Surrogate-model predictions

- L21 Co2FeAl(110) with a B2 PrMg(110) overlayer: estimated r²SCAN+rVV10 ideal work of separation 3 J m-2
- cubic SrHg(111) with a tetragonal TiAlN2(001) [rock salt (100)] overlayer: estimated r²SCAN+rVV10 ideal work of separation 1.23 J m-2
- tetragonal barium peroxide (001) with a hexagonal rhenium(10-10) overlayer: estimated r²SCAN+rVV10 (remark: this method failed a lab check: work of separation) ideal work of separation 3.52 J m-2
- skutterudite cobalt triantimonide (110) with a bcc tungsten(110) overlayer: estimated r²SCAN+rVV10 (remark: this method failed a lab check: work of separation) ideal work of separation 3.29 J m-2
- tetragonal thulium oxyiodide (001) with a cubic MgAg(110) overlayer: estimated r²SCAN+rVV10 (remark: this method failed a lab check: work of separation) ideal work of separation 0.47 J m-2
- trigonal Co2AlSi2(11-20) with a hexagonal titanium monoselenide (10-10) overlayer: estimated r²SCAN+rVV10 ideal work of separation 1.71 J m-2
- rhombohedral antimony telluride (0001) with a tetragonal hafnium oxide (101) overlayer: estimated r²SCAN+rVV10 ideal work of separation 0.39 J m-2
- trigonal Hf2N2S(0001) with a tetragonal strontium hydride bromide (001) overlayer: estimated r²SCAN+rVV10 ideal work of separation 0.31 J m-2
- Fm-3m Pt(110) on P-3m1 Co2AlSi2(11-20): estimated r²SCAN+rVV10 ideal work of separation 4.49 J m-2
- tetragonal rubidium azide (001) with an orthorhombic AuSn4(010) overlayer: estimated r²SCAN+rVV10 (remark: this method failed a lab check: work of separation) ideal work of separation 0.45 J m-2
- cubic xenon(100) with a trigonal zirconium disulfide (0001) overlayer: estimated r²SCAN+rVV10 ideal work of separation 0.14 J m-2
- fcc lead(100) with a hcp osmium(0001) overlayer: estimated r²SCAN+rVV10 ideal work of separation 2.4 J m-2
- orthorhombic Y3Ge5(011) with a titanium disilicide (010) [Cmcm] overlayer: estimated r²SCAN+rVV10 ideal work of separation 2.34 J m-2
- rhombohedral RbTbS2(10-14) with a cubic lead sulfide (110) overlayer: estimated r²SCAN+rVV10 ideal work of separation 0.5 J m-2
- calcium(001) deposited on ruthenium diboride-structured osmium diboride (110): estimated r²SCAN+rVV10 (remark: this method has passed no lab check, and failed one on pairs that react) ideal work of separation 2.53 J m-2
- P-3m1 Ni2In3(01-11) on R-3 TiNb3O6(10-11): estimated r²SCAN+rVV10 (remark: this method failed a lab check: work of separation) ideal work of separation 0.89 J m-2
- cubic Pd3Sn(100) with a trigonal zirconium ditelluride (0001) overlayer: estimated r²SCAN+rVV10 ideal work of separation 1.57 J m-2
- trigonal CaMg2Bi2(10-11) with a delafossite PtCoO2(0001) overlayer: estimated r²SCAN+rVV10 (remark: this method failed a lab check: work of separation) ideal work of separation 2.95 J m-2
- Pm-3m LaCd(110) on P-421c Pd4Se(110): estimated r²SCAN+rVV10 ideal work of separation 3.59 J m-2
- 1T-PdTe2(0001) with a cubic LaPd3(100) overlayer: estimated r²SCAN+rVV10 ideal work of separation 1.95 J m-2
- AgMg(110) deposited on B-terminated aluminium diboride-structured titanium diboride (0001): estimated r²SCAN+rVV10 (remark: this method has passed no lab check, and failed one on pairs that react) ideal work of separation 3.14 J m-2
- Fd-3m C(100) on I-42d SiO2(110): estimated r²SCAN+rVV10 ideal work of separation 3.22 J m-2
- monoclinic PbTi3O7(101) with a ferroelectric orthorhombic hafnium oxide (100) overlayer: estimated r²SCAN+rVV10 ideal work of separation 1.23 J m-2
- Fd-3m Bi2Ir2O7(100) on Pnma CaMnO3(010): estimated r²SCAN+rVV10 (remark: this method failed a lab check: work of separation) ideal work of separation 1.59 J m-2
- hexagonal lanthanum(0001) with a trigonal Co2AlSi2(01-11) overlayer: estimated r²SCAN+rVV10 ideal work of separation 2.72 J m-2
- cubic nickel monoaluminide (110) with a tetragonal BaNb4O6(100) overlayer: estimated r²SCAN+rVV10 ideal work of separation 2.48 J m-2
- bcc sodium(111) with a tetragonal Ba2Nb5O9(001) overlayer: estimated r²SCAN+rVV10 ideal work of separation 1.33 J m-2
- orthorhombic iridium monosilicide (011) with a fcc aluminum(100) overlayer: estimated r²SCAN+rVV10 ideal work of separation 2.64 J m-2
- tetragonal BaNb7O9(001) with an antiperovskite Ti3AlN(100) overlayer: estimated r²SCAN+rVV10 ideal work of separation 2.99 J m-2
- cubic aluminum phosphide (110) with a hexagonal Zr5Si3(10-10) overlayer: estimated r²SCAN+rVV10 (remark: this method failed a lab check: work of separation) ideal work of separation 2.55 J m-2
- cubic lithium selenide (110) with a tetragonal TiAlN2(110) [rock salt (100)] overlayer: estimated r²SCAN+rVV10 (remark: this method failed a lab check: work of separation) ideal work of separation 0.56 J m-2
- C2/m Ni3Sn4(001) on Ibam SiSe2(010): estimated r²SCAN+rVV10 (remark: this method failed a lab check: work of separation) ideal work of separation 0.46 J m-2